Estimates, from a fitted model

For each compound: ML-estimated energy gap [eV]; ML-estimated highest phonon frequency [cm⁻¹]
LiNb2.8Sb0.2Bi4O14 3.33 890
CaZn2(VO4)2 2.99 920
InS6SbSr2 1.96 350
NaScLu2O5 5.20 690
RbB 2.37 880
Nd(AlS2)3 2.81 490
TaLa0.5Gd0.5O4 4.79 820
InSb2S4F0.04Cl0.96 [C2/m] 1.80 340
W3O10 [P21/c] 2.69 1000
CaAu4O7 1.89 640
Bi0.75In0.25Cl3 3.20 320
O7Sc2Y2 5.43 690
Pb2Si4O9F2 5.01 1100
GeS1.2O0.8 3.79 760
Rb6OI4 [P4/mnc] 3.05 220
Ca2Ni0.7Zn0.3TeO6 3.82 750
Li4Ta0.1Nb1.9S11 2.04 520
Mg0.12Ga1.88O3 5.09 770
Zn0.6Hg0.4Te 0.86 190
RbLiHo2Ag2Se5 1.92 250
MgAgSb0.95As0.05 [I-4c2] 0.45 220
Ba0.3Sr0.045Ca0.255MoPb0.4O4 3.49 900
YAg3S0.8Se2.2 1.27 270
BaPrMn2Br6 2.87 220
Sr2HfIrO6 0.89 770
Cd3Fe2Ge3O12 2.51 800
AgPSe2 1.89 400
Sr0.05Eu0.95TmCuS3 [Pnma] 1.91 300
MgBiSeO 1.08 490
Ba3FeNi3Se4Cl7 1.66 340
FeGe2Sb2Se8 0.94 300
Sr2Ni0.96Mg0.04WO6 3.19 860